Approximate values from a learned model for materials that may not exist:

ML-r2SCAN+rVV10 run on Zn3Al2Ge (C2/m, monoclinic), (0 0 1) surface finished: work function = 4.38 eV
ML-hybrid DFT (HSE06) run on Cs2OsCl6 (R3) finished: estimated band gap = 1.59 eV
ML-DFT (r2SCAN) run on Ca2OS (I-42d) finished: electronic permittivity = 3.68
ML-DFT (r2SCAN) run on YRhCuGe2 (I-4m2) finished: estimated band gap = 0.00 eV
ML-DFT (r2SCAN) run on strontium bromide (Pbca, orthorhombic), (0 0 1) surface finished: surface energy = 0.26 J/m2
ML-hybrid DFT (HSE06) run on Ba3Te2S (P-3m1, trigonal) finished: electronic permittivity = 5.01
ML-r2SCAN+rVV10 run on V(110) on ReB2(11−20) (rhenium diboride structure) (remark: this method failed a lab check) finished: work of separation = 6.03 J/m²
ML-r2SCAN with HSE06 band edges run on Au3Cu in contact with Ge(110) (remark: this method failed a lab check) finished: electron barrier = 0.64 eV
ML-r2SCAN+rVV10 run on non-crystalline Sb20Ge6Te74 (remark: a learned potential made the glass) finished: density = 5.79 g/cm³
ML-r2SCAN with HSE06's shift run on non-crystalline Ge42Si12S46 (remark: a learned potential made the glass; this method failed a lab check) finished: estimated Tauc gap = 0.92 eV
ML-DFT (r2SCAN) run on Pr2MoO6 (I41/acd, tetragonal), (1 1 2) surface (remark: 4f levels left out) finished: ionization energy = 6.13 eV
ML-r2SCAN with hybrid band edges run on Hf0.8Sn0.2O1.8/4H-SiC (remark: a learned potential made the glass; this method failed a lab check) finished: electron barrier = 0.10 eV
ML-RPBE run on Sr2Ca4Al12Ga9Pt3 (P-4m2), (001) surface finished: adsorption energy of S by RPBE = -1.79 eV
ML-hybrid DFT (HSE06) run on TlCa5Hf9O24 (Cm, monoclinic) finished: estimated band gap = 2.26 eV
ML-DFT (r2SCAN) run on Cs3Ir8O16 (C2/m, monoclinic) finished: shear modulus = 26.3 GPa
ML-DFT (r2SCAN) run on Ni2B on InGaAs2(001) finished: interface energy = 1.32 J/m²